Machine-learning estimates, not calculations

Within ML-predicted hybrid DFT (HSE06), substitutional Se on the S site adjacent to a S vacancy in 2H-tungsten disulphide (P63/mmc, #194) is found to have a binding energy (positive if they attract) (between neutral defects) of 0.02 eV.
Substitutional Al on the Si site adjacent to an interstitial O atom in 3C-silicon carbide was studied in estimated hybrid DFT (HSE06), where its binding energy (positive if they attract) (Al_Si(-1) + O_i(+1) → Al_Si–O_i(0)) equals 1.04 eV.
Within ML-predicted hybrid DFT (HSE06), I migration by the vacancy mechanism in SnO2 (P42/mnm) (rutile, on O's site, paired with a vacancy of O, charge +1) is found to have a migration barrier of 3.27 eV.
Fe interstitial migration in monoclinic hafnia (3+ charge state) was studied in ML-predicted DFT (r2SCAN), where its migration barrier equals 3.34 eV.
Within ML-estimated hybrid DFT (HSE06), substitutional N on the O site adjacent to an interstitial Na atom in c-indium(III) oxide is found to have a binding energy (positive if they attract) (N_O(0) + Na_i(+1) → N_O–Na_i(+1)) of 0.01 eV.
Substitutional N on the O site adjacent to substitutional Zn on the Al site in theta-aluminum oxide was studied in ML-estimated hybrid DFT (HSE06) (remark: shallow levels aren't counted), where its transition level below conduction band (-1/-2) equals 2.98 eV.
Within surrogate hybrid DFT (HSE06), a substitutional Pt impurity adjacent to an interstitial Cu atom in silicon (remark: shallow levels aren't counted) is found to have a transition level above valence band (0/-1) of 0.84 eV.
Substitutional B on the In site adjacent to substitutional W on the In site in indium(III) phosphide was studied in surrogate hybrid DFT (HSE06) (remark: shallow levels aren't counted), where its transition level above valence band (+3/+2) equals 0.39 eV.
Within ML-predicted hybrid DFT (HSE06), C on Ca's site next to Y on Ca's site in CaF2 (Fm-3m) is found to have a binding energy (positive if they attract) (C_Ca(+3) + Y_Ca(+1) → C_Ca–Y_Ca(+4)) of -0.54 eV.
Vacancy-mediated Se diffusion on the O sublattice in hexagonal lanthana (neutral charge state) was studied in ML-DFT (r2SCAN), where its migration barrier equals 2.89 eV.
An aluminum divacancy in aluminum nitride was studied in estimated hybrid DFT (HSE06), where its binding energy (positive if they attract) (Fermi level at the valence band's top) equals 0.52 eV.
Within surrogate hybrid DFT (HSE06), substitutional F on the As site adjacent to a B vacancy in cubic boron arsenide (F-43m, #216) is found to have a binding energy (positive if they attract) (F_As(0) + v_B(-1) → F_As–v_B(-1)) of 3.37 eV.